TlGaO3 (P63/mmc), barium-for-thallium substitution / ML-HSE06 hybrid DFT (remark: further charges may be stable) / transition level ε(0/+) measured from the VBM 0.50 eV
Ge2Bi2Te5 (P-3m1), tellurium vacancy defect / ML-r²SCAN+rVV10 with HSE06 band edges (remark: further charges may be stable) / transition level ε(0/+) measured from the VBM 0.47 eV
C (Fd-3m), hydrogen interstitial / ML-r2SCAN meta-GGA (remark: further charges may be stable) / transition level ε(0/+) measured from the VBM 1.30 eV
Mg2Si3O8 (C2/m), Al on Mg's site / ML-HSE06 hybrid DFT (remark: further charges may be stable) / transition level ε(0/+) measured from the VBM 6.86 eV
In2O3 (Ia-3), magnesium-for-indium substitution / ML-HSE06 hybrid DFT (remark: further charges may be stable) / transition level ε(0/+) measured from the VBM 0.45 eV
Tb3ONSe2 (C2/m), carbon-for-nitrogen substitution / ML-r²SCAN with HSE06 band edges (remark: further charges may be stable; 4f levels left out) / transition level ε(0/+) measured from the VBM 0.89 eV
InAl4P5 (Imm2), phosphorus antisite on the indium site / ML-r²SCAN with HSE06 band edges (remark: further charges may be stable) / transition level ε(0/+) measured from the VBM 1.43 eV
BaAg2MgV2O8 (P-3), Y on Ba's site / ML-HSE06 hybrid DFT (remark: further charges may be stable) / transition level ε(0/+) measured from the VBM 3.16 eV
Ca3Ti2O7 (Cmc21), Co on Ca's site / ML-HSE06 hybrid DFT (remark: further charges may be stable) / transition level ε(0/+) measured from the VBM 1.72 eV
Sr4CaO5 (I4/m), nitrogen-for-oxygen substitution / ML-r²SCAN with HSE06 band edges (remark: further charges may be stable) / transition level ε(0/+) measured from the VBM 1.18 eV
BaClF (P4/nmm), fluorine vacancy defect / ML-DD-RSH-CAM (remark: further charges may be stable) / transition level ε(0/+) measured from the VBM 6.60 eV
ScPdSb (F-43m), silicon-for-antimony substitution / ML-r²SCAN with HSE06 band edges (remark: further charges may be stable) / transition level ε(0/+) measured from the VBM 0.01 eV
stannite Cu2CdGeTe4, hydrogen interstitial / ML-r²SCAN+rVV10 with HSE06 band edges (remark: further charges may be stable) / transition level ε(0/+) measured from the VBM 0.55 eV
Ag2CdGeS4 (Pmn21), Cd on Ge's site / ML-HSE06 hybrid DFT (remark: further charges may be stable) / transition level ε(0/+) measured from the VBM 0.12 eV
Nb2NiRuSn2 (I-42d), interstitial H / ML-r²SCAN with HSE06 band edges (remark: further charges may be stable) / transition level ε(0/+) measured from the VBM 0.56 eV
Cd2GeSe4 (Fddd), nitrogen-for-selenium substitution / ML-HSE06 hybrid DFT (remark: further charges may be stable) / transition level ε(0/+) measured from the VBM 0.17 eV
AgAuO2 (P21/c), hydrogen interstitial / ML-r²SCAN with HSE06 band edges (remark: further charges may be stable) / transition level ε(0/+) measured from the VBM 1.74 eV
LaMo3S4 (Cc), tin-for-molybdenum substitution / ML-r²SCAN+rVV10 with HSE06 band edges (remark: further charges may be stable) / transition level ε(0/+) measured from the VBM 0.36 eV
BaHfN2 (P4/nmm), niobium-for-hafnium substitution / ML-r²SCAN with HSE06 band edges (remark: further charges may be stable) / transition level ε(0/+) measured from the VBM 2.16 eV
CoAs3 (Im-3), sulfur-for-arsenic substitution / ML-r²SCAN with HSE06 band edges (remark: further charges may be stable) / transition level ε(0/+) measured from the VBM 0.22 eV
FrSbS3 (P21), chromium-for-antimony substitution / ML-HSE06 hybrid DFT (remark: further charges may be stable) / transition level ε(0/+) measured from the VBM 0.27 eV
Mg8ZnN6 (Fmmm), interstitial H / ML-r²SCAN with HSE06 band edges (remark: further charges may be stable) / transition level ε(0/+) measured from the VBM 2.04 eV
SrCa4P8 (C2/m), calcium antisite on the phosphorus site / ML-HSE06 hybrid DFT (remark: further charges may be stable) / transition level ε(0/+) measured from the VBM 1.15 eV
ScSb3S6 (Pbam), fluorine-for-sulfur substitution / ML-r²SCAN+rVV10 with HSE06 band edges (remark: further charges may be stable) / transition level ε(0/+) measured from the VBM 1.54 eV
La2O2Se (I4/mmm), oxygen vacancy defect / ML-DD-RSH-CAM (remark: further charges may be stable) / transition level ε(0/+) measured from the VBM 3.08 eV
GaSiAsO5 (P21/c), O vacancy / ML-HSE06 hybrid DFT (remark: further charges may be stable) / transition level ε(0/+) measured from the VBM 2.19 eV
CrPN2 (I-42d), magnesium-for-chromium substitution / ML-HSE06 hybrid DFT (remark: further charges may be stable) / transition level ε(0/+) measured from the VBM 0.15 eV
CaGa2Se4 (Fddd), magnesium-for-gallium substitution / ML-r²SCAN with HSE06 band edges (remark: further charges may be stable) / transition level ε(0/+) measured from the VBM 0.32 eV
Li5AlO4 (Pbca), S on O's site / ML-r²SCAN with HSE06 band edges (remark: further charges may be stable) / transition level ε(0/+) measured from the VBM 1.25 eV
K2CuP (Cmcm), Mg on Cu's site / ML-r²SCAN+rVV10 with HSE06 band edges (remark: further charges may be stable) / transition level ε(0/+) measured from the VBM 1.42 eV
InGeSe (R-3m), Br on Se's site / ML-r²SCAN+rVV10 with HSE06 band edges (remark: further charges may be stable) / transition level ε(0/+) measured from the VBM 0.75 eV
V2Pd3Se8 (Pbam), molybdenum-for-vanadium substitution / ML-r²SCAN with HSE06 band edges (remark: further charges may be stable) / transition level ε(0/+) measured from the VBM 0.84 eV